Surrogate-model predictions for real and hypothetical materials

Calculations on Ta2NiGeTe4Se4 [P4mm] with ML-r2SCAN+rVV10 yield a plasma frequency ωp of 1.34 eV.